Approximate values: calculated results with some random noise added.

The approximate PBE0 data give the binding energy of the complex (Mg_Hf (q = 0) + N_O (q = +2) -> (Mg_Hf–N_O) (q = +2), positive means attraction) for a defect pair of a N-on-O substitution and a Mg-on-Hf substitution in monoclinic HfO2 (P21/c) as about 3.26 eV.
If approximate DFT (r2SCAN) is used for substitutional Sn on Ge or Si sites at the Ge/Si0.25Ge0.75(001) interface (0.79×10¹⁴ atoms/cm²) (remark: the alloy is an ordered stand-in), the resulting band offset shift (Ge − Si0.25Ge0.75) is -0.01 eV.
The entry for the chlorine interstitial at the interface between AlAs and the GaAs(001) substrate (1.56×10¹⁴ atoms/cm²) records the approximate DFT (r2SCAN) energy of an interstitial in AlAs away from the interface, relative to the main interface site as about 0.0 eV.
Using approximate r²SCAN+rVV10 with HSE06 band edges, we find that the conduction band offset ΔEc (positive if lower in the substrate) for an AgScSe2(10-10) (P-3m1)/Li2O(111) (Fm-3m) junction is -5.2 eV.
For Nb on Ti's site next to interstitial H in rutile TiO2 (P42/mnm) (remark: sensitive to the host's soft mode), the (2+/0) defect level below the bottom of the conduction band expected from approximate hybrid DFT (HSE06) is 0.1 eV.
We report the approximate DFT (r2SCAN) binding energy of the complex (F_O (q = +1) + H_i (q = -1) -> (F_O–H_i) (q = 0), positive means attraction) for a defect pair of a H interstitial and a F-on-O substitution in m-ZrO2 as 0.4 eV.
Approximate DFT (r2SCAN) binding energy of the complex (Cl_O (q = +1) + Si_Al (q = -2) -> (Cl_O–Si_Al) (q = -1), positive means attraction) for a defect pair of a Si-on-Al substitution and a Cl-on-O substitution in α-Al2O3 (remark: some electrons of Si_Al(-2) may be the host's own): about 1.73 eV.
Checked the approximate DFT (r2SCAN) (1-/2-) defect level above the top of the valence band for F on O's site next to a vacancy of O in theta-Al2O3 (C2/m) (remark: at or just beyond a band edge in HSE06) and got 6.16 eV.
For C on O's site next to Ca on Al's site in α-Al2O3 (R-3c) (remark: C_O–Ca_Al(-3) has rearranged away from the named sites), the approximate hybrid DFT (HSE06) binding energy of the complex (n-type limit, EF = Ec, positive means attraction) is about -0.15 eV.
[approximate DFT (r2SCAN)] The conduction band offset ΔEc (positive if lower in Si) for the Ge/Si(111) heterojunction is about 0.26 eV.
With exchange and correlation described by approximate DFT (r2SCAN), the activation barrier for migration along the (1 0 0) plane (upper bound) for C_i diffusion in ZrO2 (P21/c, monoclinic, 4+ charge state) is 1.5 eV.
Turning to the Ge/Si(111) heterojunction, the approximate hybrid DFT (HSE06) valence band offset ΔEv (positive if lower in Si) amounts to about 1.17 eV.
